Estimates, from a fitted model

ML-estimated bandgap [eV]
NaNiAs3O9: 3.87
Cs2MgSi3Se8: 2.90
Ba3Lu6IrSe14: 1.55
ScSI: 2.66
Ge0.93Ga0.07: 0.64
KCu2.4Ag0.6Te2: 0.97
Bi2Se4Pt: 0.43
Tl2HgSi0.6Ge0.4Te4: 0.68
TlSb0.9As0.1S2: 1.74
Ga2Se2.7S0.3: 2.30
Cu2ZnSn0.82Ge0.18S4: 1.57
Ge0.09Sn0.91S: 1.17
Co2ZnCu2(SO)2 (I4/mmm): 1.62
Hg2GeSe3.94S0.06: 1.22
LiMnP: 1.11
CsInW2O8 (Pnma): 4.55
Mn0.88Zn0.12SiN2: 3.71
BaY2S3.96Se0.04: 2.86
Ba2NdPS6: 2.91
Ba8Fe2IrO14: 0.94
Al0.95Tl0.05N: 5.00
CsEuCdTe3: 1.57
Al1.95Gd0.05O3: 7.00
Na2AgP3O9: 4.64
K3P6IrO12: 4.69
Tb2Tl2PI2Br13: 2.72
KLi2P3O9: 7.76
ordered Ba1.5Sr0.5SiO4: 6.35
Sr0.7Mg0.3CuO2: 1.11
Ba4LiInSe6: 2.52
B0.95O0.05As: 1.50
Lu0.37Tm0.63VO4: 3.63